Machine-learning estimates for materials that may not exist.

Formula & Symmetry & System & Theory & Remark & Result \\
\hline
Ga3Cu8Ca3 & C2/m & - & ML-DFT-r2SCAN & - & ρλ 15.7 ×10⁻¹⁶ Ω m² \\
TaHf4Ge3 & I4/mcm & - & ML-DFT-r2SCAN & - & T_D 314 K \\
Mn3MgCa4 & R-3m & - & ML-DFT-r2SCAN & - & solar absorptance α_s (opaque) 39.1 % \\
CuGa2O4 & Pbca & T = 300 K & ML-DFT-r2SCAN & - & lattice thermal conductivity of a polycrystal with 100 nm grains 5.3 W m⁻¹ K⁻¹ \\
Na2KCsI4 & Pmn21 & - & ML-r2SCAN shifted to the HSE06 gap with spin–orbit coupling & - & real refractive index (589 nm) 1.80 \\
In0.375Ga0.625As0.5625P0.4375/Al0.625Ga0.375As on GaAs(001) & - & - & ML-HSE06 with spin–orbit coupling & - & estimated bandgap of the first layer 1.32 eV \\
PtNa3O6 & R-3 & - & ML-DFT-r2SCAN & - & ρλ along the worst axis 138 ×10⁻¹⁶ Ω m² \\
BiGeTaO6 & P-31c & - & ML-r2SCAN shifted to the HSE06 gap & - & direct absorption onset at α = 1 μm⁻¹ 3.98 eV \\
Ir3La2Ca & P4/mmm & - & ML-DFT-r2SCAN & - & absorption cross section per unit volume of a small sphere in water from 700 to 1350 nm 4.77 μm²/μm³ \\
Be5S3Se2 & I-4m2 & (100) surface & ML-DFT-r2SCAN & - & estimated surface bandgap E_g 2.83 eV \\
Cu4Ir3RuCa2 & P-3m1 & - & ML-DFT-r2SCAN & - & DFT+SOC formation energy -0.11 eV atom⁻¹ \\
Y6CoIr5 & Cmmm & - & ML-DFT-r2SCAN & - & Debye velocity 2.41 km s⁻¹ \\
Ga7B8O3 & P-3m1 & - & ML-DFT-r2SCAN & - & volume 12.4 Å^3/atom \\
Cs3PaO8 & I-42m & - & ML-r2SCAN with spin–orbit coupling & - & spin splitting Δ_CB 2.7 meV \\
MoK2Se3 & P21/c & - & ML-r2SCAN+rVV10 shifted to the HSE06 gap & - & estimated absorption onset relative to the band gap 0.033 eV \\
Sr7Ca2Sn2W2O19 & I4/mmm & - & ML-DFT-r2SCAN & - & DOS-weighted average phonon frequency ω_av 302 cm-1 \\
Ca6Si19Ag3Ru15Rh & I4/mmm & - & ML-DFT-r2SCAN & - & N(E_F) 0.265 per eV per atom \\
GaCoGe2 & I4/mmm & - & ML-DFT-r2SCAN & - & volume 15.7 Å^3/atom \\
CdHg2SeS2 & Cm & - & ML-r2SCAN shifted to the HSE06 gap & - & real refractive index (589 nm) 2.83 \\
N2FeRu & P4/mmm & - & ML-DFT-r2SCAN & - & solar absorptance α_s (opaque) 37.3 % \\
Yb2SrGe2 & C2/m & - & ML-DFT-r2SCAN & - & longitudinal elastic wave velocity (v_l) 3.39 km s⁻¹ \\
Fm-3m ThGe(100) on F-43m ZnSe(100) & - & - & ML-r2SCAN+rVV10 with HSE06 band edges & this method failed a lab check & p-type SBH 1.19 eV \\
Nb2MnO6 & C2/c & - & ML-r2SCAN+U & - & rate of change of the band gap with pressure -38 meV/GPa \\
Ga4SnO7 & Pmn21 & - & ML-DFT-r2SCAN & - & vibrational energy at 0 K 67.3 meV atom⁻¹ \\